Q: What does ML-DFT (r2SCAN) give for Pt and Sr on each other's sites in SrPt2 [Fd-3m] (charge: 0)?
A: The antisite pair formation energy (nearby sites) is 4.35 eV.

Task: estimate the ML-DFT (r2SCAN) result for the (001) Fe4AgLa3O12 surface [No. 6].
Answer: N2 adsorption energy (r2SCAN) 1.38 eV

Task: estimate the ML-DFT (r2SCAN) result for Ni14VGe [No. 123].
Answer: predicted energy band gap 0.00 eV

Task: estimate the ML-r2SCAN+rVV10 result for Ag4Mg5Ba5As6P2 [No. 187].
Answer: bulk modulus B 55 GPa

Q: What does ML-DFT (r2SCAN) give for AcSnF7 [P21] (remark: without LO-TO splitting)?
A: The ω_max(Γ) is 613 cm-1.

Q: What does ML-r2SCAN+rVV10 with HSE06 band edges give for rhombohedral Sb2Te3(0001)/SiO2(101) [P41212]?
A: The VBM of the film relative to the substrate is 4.14 eV.

Q: What does ML-GW (G0W0@r2SCAN) give for Ba9La3Ta11Bi2O44 [P1]?
A: The predicted energy band gap is 4.37 eV.

Q: What does ML-hybrid DFT (HSE06) give for substitutional N on the S site in Cu2AgPS4 [No. 31] (remark: further charges may be stable)?
A: The (-/0) defect level above the top of the valence band is 0.33 eV.